Within ML-r²SCAN, rhombohedral Cs2O7PbV2 [R-3m] is found to have an effective hole mass of 5.0 m_0. Within ML-r2SCAN+rVV10, monoclinic Ge5SSe4 [Cc] is found to have a bulk modulus B0 of 29.1 GPa. GaSb(110) covered by TiTe was studied in ML-r2SCAN with HSE06 band edges (remark: this method failed a lab check), where its n-type barrier height equals 0.42 eV. Within ML-r²SCAN, AlN(000-1) covered by Y is found to have a specific interface energy γi of 0.28 J/m^2. 2L-V2Se3 was studied in ML-r2SCAN+rVV10 (remark: this method failed a lab check), where its energy per unit area required to separate the layers equals 0.344 J/m^2. monoclinic Ce3La6N10 [C2/m] was studied in ML-PBEsol, where its bulk modulus B0 equals 128 GPa. Within ML-PBEsol, tetragonal C5Hf2Nb2ScTa [P4/mmm] is found to have an electron-phonon resistivity at 300 K of 24.5 micro-ohm cm. monoclinic CrO12Zn5 [C2/m] was studied in ML-r2SCAN+U+rVV10 (remark: without LO-TO splitting), where its maximum zone-center phonon frequency (no LO-TO splitting) equals 1030 1/cm. tetragonal AgAu4Zn2 [I4/mmm] was studied in ML-r2SCAN+rVV10, where its bulk modulus B0 equals 135 GPa. Within ML-r²SCAN, monoclinic GeLa4Ni3 [Pm] is found to have an estimated bandgap energy of 0.00 eV. a-Al–Ge–As–Te–Se (3 at.% Al, 12 at.% Ge, 22 at.% As, 24 at.% Te and 39 at.% Se) was studied in ML-r2SCAN+D3 (remark: a learned potential made the glass), where its estimated band gap (tail states excluded) equals 1.39 eV. Within ML-r²SCAN, a (211)-oriented cubic Fe3Te surface [Pm-3n] is found to have a surface energy σ of 0.81 J/m^2. a Re(0001)/Si-terminated 312 MAX-structured Ti3SiC2(0001) stack was studied in ML-r2SCAN+rVV10 (remark: this method failed a lab check), where its reversible work per unit area to separate the interface into two free surfaces equals 4.58 J/m^2. Within ML-r2SCAN+rVV10, monolayer arsenene on Bi(0001) is found to have an unrelaxed work of separation W_sep of 0.30 J/m^2. Co–Ga–Mo–B metallic glass (75 at.% Co, 14 at.% Ga, 6 at.% Mo and 5 at.% B) was studied in ML-r²SCAN (remark: a learned potential made the glass; the modulus is about 15% above a fully relaxed glass's), where its modulus of elasticity in tension equals 146 GPa. NbBe/a-HfSiO4 was studied in ML-r²SCAN (remark: a learned potential made the glass), where its unrelaxed work of separation equals 2.18 J/m^2. Within ML-r2SCAN+rVV10, Ba7Ge12PRu9Au5 [Cmcm] is found to have a free-carrier plasma frequency of 2.13 eV. BaNb2O6(021)/TiO2(100) [P42/mnm], coincidence cell 2 was studied in ML-r2SCAN+rVV10 with HSE06 band edges, where its VBO (film relative to the substrate) equals -0.51 eV. A vacant La site (VLa) in orthorhombic La2O6W [P212121] (in the growth that favours it most) was studied in ML-r2SCAN with HSE06 band edges (remark: further charges may be stable), where its defect formation energy with EF halfway between the VBM and CBM equals 1.69 eV. Sc4SiPTe2 [P2/m] was studied in ML-r²SCAN, where its free-carrier plasma frequency equals 3.33 eV. Within ML-r2SCAN+rVV10, 2L-NiS2 (remark: this method failed a lab check) is found to have an energy per unit area required to separate the layers of 0.448 J/m^2. Within ML-r2SCAN+rVV10, monoclinic Cr4PbS8 [C2/m] is found to have a free-carrier plasma frequency of 1.26 eV. a-As–Sb–S (39 at.% As, 31 at.% Sb and 30 at.% S) was studied in ML-r2SCAN+rVV10 (remark: a learned potential made the glass), where its volumetric mass density equals 4.64 g/cm³. amorphous Al44La32Sc13Si11 oxide was studied in an ML model of a learned potential, where its volumetric mass density equals 4.28 g/cm³.